Estimates, from a fitted model

# ML-estimated formation enthalpy [eV/atom]; ML-estimated thermal conductivity [W/mK]; ML-estimated Debye temperature [kelvin]; ML-estimated mean atomic volume [Å³ per atom]; ML-estimated shear modulus [GPa]
Ba2GeTe4: -1.20, 0.70, 143, 37, 11.0
Al2GeO5: -2.93, 8.5, 723, 10.7, 92
Eu3Zr4S11: -2.08, 1.39, 289, 22, 34.2
Ga5Eu4: -0.60, 3.10, 218, 26, 25.9
HoBrO: -3.29, 3.44, 234, 19.9, 28.4
BiFeF6 [P-1]: -2.46, 1.74, 252, 14.7, 19.8
Ba5P3O12F: -3.33, 1.71, 361, 16.2, 33.4
Ba2CoO3: -2.37, 1.55, 292, 17.9, 32.7
BaLi2Ho2SO8: -3.00, 1.70, 404, 12.9, 47.4
silane: 0.03, 6.9, 221, 13.8, 3.09
BiS0.16Se0.84I: -0.36, 0.57, 128, 32, 11.5
Ag5AsS5: -0.13, 0.258, 169, 21, 11.6
Ti2CoMo: -0.27, 32.7, 378, 14.7, 61
PbAsSe3: -0.28, 0.63, 165, 26, 14.9
TcLi2I6: -0.73, 0.77, 129, 33, 7.9
N2F8PdCl4: -0.69, 1.20, 167, 17.4, 5.1
Rb4HgI6: -1.34, 0.401, 92.9, 45, 5.0
RuNiF6 [R-3]: -2.04, 3.23, 329, 12.3, 28.1
InTi2: -0.22, 8.6, 361, 18.4, 55
Rb4Mn5Cl18: -1.63, 1.06, 167, 27, 6.7
NiHfSeO6: -1.92, 5.1, 470, 11.3, 73
Cu2VAl: -0.11, 22.6, 364, 13.1, 58
CrCdTe4: -0.30, 1.01, 173, 29, 17.3
Hg2HoI4Br3: -0.97, 0.313, 98.8, 38, 6.3
YNaRb2Br6 [Fm-3m]: -2.12, 0.65, 153, 35, 8.4
Bi2Sn3La2O12: -2.30, 2.00, 401, 13.9, 68
OsHf2: -0.52, 26.8, 277, 19.0, 73
TiRuB: -0.77, 24.6, 594, 11.5, 153
B3Rh: -0.20, 30.6, 685, 8.4, 136
LaSe0.74S0.26I: -2.09, 0.76, 173, 33, 17.3
V3Hf: -0.06, 13.4, 250, 15.9, 34.3
RbAsSe4: -0.48, 0.78, 150, 30, 7.7